Machine-learning estimates for known or invented materials (not calculations)

| formula | theory | remark | result |
|---|---|---|---|
| NaTaO3–SrxPb1−xSnO3 (x = 0.5) heterointerface grown on Ba0.5Sr0.5TiO3(001) | an ML model of a dielectric-dependent hybrid+SOC | this method failed a lab check | valence-band edge of NaTaO3 above that of Sr0.5Pb0.5SnO3 -0.77 eV |
| BaxCa1−xHfO3 (x = 0.5)–PbZrO3 heterointerface grown on BaZr0.75Sn0.25O3(001) | an ML model of a dielectric-dependent hybrid+SOC | this method failed a lab check | valence-band edge of Ba0.5Ca0.5HfO3 above that of PbZrO3 -1.12 eV |
| β-AlGaO3–β-(AlxIn1−x)2O3 (x = 0.75) heterointerface grown on β-In0.25Ga1.75O3(001) | an ML model of a dielectric-dependent hybrid+SOC | this method failed a lab check | valence-band edge of β-AlGaO3 above that of β-Al1.5In0.5O3 0.21 eV |
| Ba0.5Pb0.5Zr0.25Ti0.75O3–LaAlxY1−xO3 (x = 0.5) heterointerface grown on SrTiO3(001) | an ML model of a dielectric-dependent hybrid+SOC | this method failed a lab check | valence-band edge of Ba0.5Pb0.5Zr0.25Ti0.75O3 above that of LaAl0.5Y0.5O3 0.93 eV |
| β-AlxIn1−xGaO3 (x = 0.5)–β-Sc2O3 heterointerface grown on β-AlIn0.25Ga0.75O3(010) | an ML model of a dielectric-dependent hybrid+SOC | this method failed a lab check | valence-band edge of β-Al0.5In0.5GaO3 above that of β-Sc2O3 0.15 eV |
| AgTaO3–KxAg1−xSbO3 (x = 0.5) heterointerface grown on Ba0.5Pb0.5Sn0.5Ti0.5O3(001) | an ML model of a dielectric-dependent hybrid+SOC | this method failed a lab check | valence-band edge of AgTaO3 above that of K0.5Ag0.5SbO3 0.04 eV |
| PbTiO3–PbSnO3 heterointerface grown on Ba0.5Sr0.5TiO3(001) | an ML model of a dielectric-dependent hybrid+SOC | this method failed a lab check | valence-band edge of PbTiO3 above that of PbSnO3 0.59 eV |
| PbZrxTi1−xO3 (x = 0.25)–Ba0.5Ca0.5Zr0.25Hf0.75O3 heterointerface grown on NdGaO3(001) | an ML model of a dielectric-dependent hybrid+SOC | this method failed a lab check | valence-band edge of PbZr0.25Ti0.75O3 above that of Ba0.5Ca0.5Zr0.25Hf0.75O3 1.48 eV |